Output of a DFT surrogate for materials that may not exist

Q: What does ML-HSE06 hybrid DFT give for glassy Si–La–Al–O–N (26.8 at.% Si, 5 at.% La, 3.9 at.% Al, 58.4 at.% O and 5.8 at.% N) (remark: a learned potential made the glass)?
A: The estimated bandgap energy with band tails included is 4.99 eV.

Task: estimate the ML-r2SCAN meta-GGA result for amorphous Hf58Y42 oxide (remark: a learned potential made the glass).
Answer: εs 19.3

Task: estimate the ML-r2SCAN meta-GGA result for GaSc8AlS10 (P-1).
Answer: formation energy -1.89 eV atom⁻¹

Task: estimate the ML-r2SCAN meta-GGA result for La2TiO5 (I4/m).
Answer: shear elastic modulus 51 GPa